Estimates for ideal, clean interfaces

{"formula": "MoSi2 (110) (I4/mmm) covered by Tm (10-10) (P63/mmc)", "xc": "ML-predicted r2SCAN+rVV10", "work of separation [J m⁻²]": 3.36}
{"formula": "Mo (110) (Im-3m) covered by HoMg (110) (Pm-3m)", "xc": "ML-predicted r2SCAN+rVV10", "work of separation [J m⁻²]": 3.12}
{"formula": "Fd-3m YNi2(110) on P-3m1 La2O2Se(0001)", "xc": "ML-predicted r2SCAN+rVV10", "remark": "this method failed a lab check: work of separation", "work of separation [J m⁻²]": 1.78}
{"formula": "NbB2 (0001) (P6/mmm) covered by PrMg (100) (Pm-3m)", "xc": "ML-predicted r2SCAN+rVV10", "work of separation [J m⁻²]": 3.77}
{"formula": "Y3Ge4 (001) (Cmcm) covered by ThN (100) (Fm-3m)", "xc": "ML-predicted r2SCAN+rVV10", "work of separation [J m⁻²]": 1.59}
{"formula": "WN (0001) (P-6m2) covered by Sr (10-10) (P63/mmc)", "xc": "ML-predicted r2SCAN+rVV10", "work of separation [J m⁻²]": 4.13}
{"formula": "Ti3O (0001) (P-31c) covered by Ti5Al2C3 (0001) (R-3m)", "xc": "ML-predicted r2SCAN+rVV10", "work of separation [J m⁻²]": 4.41}
{"formula": "P-3m1 CaCd2Sb2(0001) on P63/mmc SrCuAs(0001)", "xc": "ML-predicted r2SCAN+rVV10", "work of separation [J m⁻²]": 1.25}